These calculated values have been blurred a little, so none is exact

## germanium, In-As pair (In_Ge–As_Ge)
approximate DFT-HSE06 results
association energy (positive = bound) for neutral pair from neutral constituents: 1.59 eV

## zinc oxide, N substituting for O
approximate DFT-HSE06 results
E_CBM - E(0/-1): 1.02 eV